Every entry in this file is a machine-learned estimate of what the listed functional would return, not a calculated or measured result. Some random noise has been added.

Estimated pair binding energy for N substituting for Si adjacent to the Hf_Ge substitutional defect in SiGe, ordered as zinc blende (the real alloy is random) (remark: all defects neutral) (ML-HSE06): 2.8 eV.
Applied to SiGe, ordered as zinc blende (the real alloy is random) with a single Ru interstitial sitting right next to Nb occupying one Ge site (remark: all defects neutral), ML-HSE06 gives the binding energy as about 1.58 eV.
ML-HSE06 | the vacancy-centred BZnV cluster in silicon | full dissociation energy (cost of separating the cluster into a vacancy and individual dopants, all neutral) | 2.5 eV
The ML-HSE06 value of the sequential binding energy (energy with which the preformed neutral cluster holds one further neutral interstitial) for the N3V complex in Si (Fd-3m) with the B interstitial attached is 2.7 eV.
The ML-HSE06 pair binding energy (energy of the isolated neutral defects minus that of the neutral pair) for Se occupying one Si site as a nearest neighbour of the Ta interstitial in silicon is 0.9 eV.
With exchange and correlation described by ML-HSE06, the pair binding energy (energy of the isolated neutral defects minus that of the neutral pair) for a defect pair in SiGe, ordered as zinc blende (the real alloy is random) with Ba at a site normally held by Ge next to substitutional Li on the Ge site is about 1.9 eV.
Q: What is the ML-HSE06 total vacancy-dopant binding energy for a vacant site bordered by three C and one B in substitutional positions in Ge (remark: all defects neutral)? A: 0.52 eV.
Checked the ML-HSE06 capture energy (drop in energy on adding one neutral interstitial to the neutral cluster) for the Ru interstitial trapped by a vacancy with two Bi on neighbouring lattice sites in Si (Fd-3m) and got about 2.34 eV.
The predicted pairwise binding energy for the Bi-on-Ge substitution adjacent to the W-on-Ge substitution in Ge (Fd-3m) (remark: all defects neutral), using ML-HSE06, is about 0.8 eV.
